Rough figures, taken from calculations and perturbed at random

approximate DFT-HSE06 gives migration of the C interstitial in monoclinic hafnium oxide (net charge +4) an E_mig along [0 0 1] of 0.9 eV.

approximate DFT-r2SCAN gives migration of the In interstitial in bixbyite yttrium oxide (singly positive) a migration barrier for 3D percolation of 0.94 eV.